Surrogate-model predictions

| Crystal | Functional | Remark | Work of separation [J m⁻²] |
|---|---|---|---|
| cubic PrHg(110) on a tetragonal NbAs(001) substrate | ML-r2SCAN+rVV10 | - | 2.79 |
| R32 Ni3Se2(01-12) on R-3 CaSnO3(01-12) | ML-r2SCAN+rVV10 | this method failed a lab check: work of separation | 0.53 |
| cubic ThSe(100) on a cubic HfIr3(110) substrate | ML-r2SCAN+rVV10 | - | 3.59 |
| cubic LiTl(110) on a tetragonal Ga2AsP(112) [zincblende (110)] substrate | ML-r2SCAN+rVV10 | this method failed a lab check: work of separation | 0.99 |
| R-3 Y6WO12(01-12) on Fm-3m Na2O(110) | ML-r2SCAN+rVV10 | - | 1.62 |
| rhombohedral CaCN2(11-20) on a trigonal AlPO4(0001) substrate | ML-r2SCAN+rVV10 | - | 1.48 |
| P21/c Co2Al9(001) on P4/nmm BaHCl(101) | ML-r2SCAN+rVV10 | this method failed a lab check: work of separation | 0.85 |
| Be(0001)/TaC(110) stack | ML-r2SCAN+rVV10 | this method has passed no lab check, and failed one on pairs that react | 3.96 |
| cubic YIr2(110) on a hexagonal Mo2GaC(0001) substrate | ML-r2SCAN+rVV10 | - | 5 |
| P4/mmm NbIr(100) on R3c ZnSnO3(11-20) | ML-r2SCAN+rVV10 | this method failed a lab check: work of separation | 3.51 |
| Cu(001) on CaMoO4(112) (scheelite structure) | ML-r2SCAN+rVV10 | this method failed a lab check: a work of adhesion's change between two substrates | 0.76 |
| Pm-3m LaSn3(100) on I-42m Ag2ZnSnS4(001) | ML-r2SCAN+rVV10 | this method failed a lab check: work of separation | 1.31 |
| W(111) [Im-3m] on a cubic V(100) substrate | ML-r2SCAN+rVV10 | - | 5.38 |
| orthorhombic YSi(010) on a TaN(10-10) [P-6m2] substrate | ML-r2SCAN+rVV10 | - | 2.23 |
| orthorhombic Rb2P3(001) on a tetragonal HgCdTe2(001) [zincblende (100)] substrate | ML-r2SCAN+rVV10 | - | 0.37 |
| cubic Ag(111) on an orthorhombic Ni3B(010) substrate | ML-r2SCAN+rVV10 | - | 3.15 |
| cubic NiAl(110) on a hexagonal Pt2Si3(0001) substrate | ML-r2SCAN+rVV10 | - | 2.69 |
| monoclinic Hf2Te(100) on an orthorhombic FeAl6(111) substrate | ML-r2SCAN+rVV10 | - | 1.92 |
| P4/mmm NbIr(100) on P-3m1 BaMg2Bi2(10-11) | ML-r2SCAN+rVV10 | this method failed a lab check: work of separation | 2.19 |
| Ca(111) on AlN(11−20) (wurtzite structure) | ML-r2SCAN+rVV10 | this method failed its lab check | 1.92 |
| tetragonal SrGa4(112) on a monoclinic TiO(20-1) substrate | ML-r2SCAN+rVV10 | - | 1.53 |
| hexagonal Ni3N(10-11) on a tetragonal CoSn2(101) substrate | ML-r2SCAN+rVV10 | - | 3.4 |
| trigonal Ti3O(0001) on a hexagonal LiO(0001) substrate | ML-r2SCAN+rVV10 | this method failed a lab check: work of separation | 11.94 |
| cubic ZrRu(111) on a cubic TiC(100) substrate | ML-r2SCAN+rVV10 | - | 3.11 |
| C2/m Sc2Si2O7(010) on P63mc ZnO(0001)A | ML-r2SCAN+rVV10 | - | 1.82 |
| R-3c InF3(10-11) on P-3m1 MgBr2(0001) | ML-r2SCAN+rVV10 | - | 0.2 |
| hexagonal Ru7B3(10-10) on an orthorhombic ZnAs(100) substrate | ML-r2SCAN+rVV10 | this method failed a lab check: work of separation | 2.49 |
| tetragonal NbAs(001) on a cubic Bi2Ir2O7(100) substrate | ML-r2SCAN+rVV10 | - | 3.44 |
| C2/m Ta2Te3(20-1) on P63mc GaN(11-20) | ML-r2SCAN+rVV10 | this method failed a lab check: work of separation | 0.35 |
| Fm-3m NiSi2(110) on I-42m Cu2CdSnS4(001) | ML-r2SCAN+rVV10 | this method failed a lab check: work of separation | 0.75 |
| cubic Tl2PtCl6(111) on a cubic ThO2(111) substrate | ML-r2SCAN+rVV10 | - | 0.69 |
| Ag(111)/V2O5(001) stack | ML-r2SCAN+rVV10 | this method failed a lab check: a work of adhesion's change between two substrates | 0.82 |